NiSiO3 [R-3, rhombohedral] | ML-r2SCANh (remark: without LO-TO splitting) | highest Γ-point phonon frequency 814 1/cm
crystalline Ti3HfN4 gate on amorphous ZrO2 | ML-r²SCAN (remark: a learned potential made the glass; this method failed a lab check) | effective work function 3.60 eV
film of LaMg(100) on PtCoO2(0001) | ML-r2SCAN+rVV10 (remark: this method failed a lab check) | ideal work of separation 5.69 J/m^2
body-centered cubic Ga [Im-3m, cubic], dilute Cu dopant | ML-r²SCAN | solution energy relative to the elemental solute 0.14 eV
bilayer ScSe2 | ML-r2SCAN+rVV10 (remark: this method failed a lab check) | W_sep 0.339 J/m^2
TiV2Zn4 [I4/mmm] | ML-r²SCAN | shear modulus μ 73 GPa
Zr [P63/mmc, hexagonal], dilute W dopant | ML-r²SCAN | solution energy relative to the elemental solute 1.41 eV
P42/mnm SnO2(100) on R-3m Sb2Te3(0001) | ML-r2SCAN+rVV10 (remark: this method failed a lab check) | ideal work of separation 0.30 J/m^2
Nb2TaAg3O6 [P-6m2, hexagonal] | ML-r²SCAN | incompressibility 178 GPa
stack of two Bi3Te4 monolayers | ML-r2SCAN+rVV10 (remark: this method failed a lab check) | W_sep 0.332 J/m^2
InP(110)/CsCl(110) heterojunction | ML-r2SCAN+rVV10 with HSE06 band edges | barrier height for holes going from InP to CsCl 2.77 eV
Zn16HfSi7O40 [Cm], (11-1) surface | ML-r²SCAN | surface energy γ 0.78 J/m^2
I41/amd ZrSiO4(100) on R-3m RbLaO2(0001) | ML-r2SCAN+rVV10 with HSE06 band edges | barrier height for holes going from ZrSiO4 to RbLaO2 -5.22 eV
Co8Nb3TiSi4 [Pm-3m, cubic] | ML-r²SCAN | incompressibility 225 GPa
crystalline HfMnN2 on amorphous HfO2 | ML-r²SCAN (remark: a learned potential made the glass) | unrelaxed work of separation 2.37 J/m^2
Sr4LaAsS4 [I4/m] | ML-HSE | predicted band gap 1.44 eV
stack of two LaSe2 monolayers | ML-r2SCAN+rVV10 (remark: this method failed a lab check) | W_sep 0.359 J/m^2
SrMg2As2(10-11)/SrS2(001) heterojunction | ML-r2SCAN+rVV10 with HSE06 band edges | barrier height for holes going from SrMg2As2 to SrS2 1.20 eV
RhInB2O6 [P-1, triclinic] | ML-HSE | high-frequency relative permittivity 4.07
amorphous Fe61Co12Al20B7 | ML-r²SCAN (remark: a learned potential made the glass) | per-atom formation energy -0.03 eV per atom
film of SiGe(110) on AgInS2(110) | ML-r2SCAN+rVV10 (remark: this method failed a lab check) | ideal work of separation 1.69 J/m^2
PbSnO3–AgNbO3 heterointerface, strained to NaNbO3 (001) | an ML model of a dielectric-dependent hybrid with spin–orbit coupling (remark: this method failed a lab check) | barrier height for holes going from PbSnO3 to AgNbO3 -0.33 eV
Al4Ag5 [C2/m, monoclinic] | ML-r²SCAN | E_form -0.01 eV per atom
C7H8O [P21, monoclinic] | ML-r²SCAN | high-frequency dielectric constant ε_∞ (r2SCAN) 2.77